Surrogate-model predictions

surrogate HSE06 predicts that Cl on O's site next to interstitial Li in m-ZrO2 (remark: shallow levels aren't counted) has a (0/-1) level measured from the valence band maximum of 5.12 eV.

ML-predicted HSE06 predicts that a complex of a Sr_Hf substitution and an extra, interstitial sodium atom in monoclinic HfO2 has a binding energy (positive if they attract) (Sr_Hf(-2) + Na_i(+1) → Sr_Hf–Na_i(-1)) of 0.66 eV.

ML-HSE06 gives S on the O sublattice next to I at a site normally held by O in α-quartz SiO2 (P3221) (remark: shallow levels aren't counted) a 0/-1 level below the conduction band minimum of 0.18 eV.

ML-predicted r2SCAN predicts that Ni_Si bound to a nearest-neighbour Si vacancy in charge state 0 in 4H-SiC has a hopping barrier for long-range diffusion of 4.01 eV.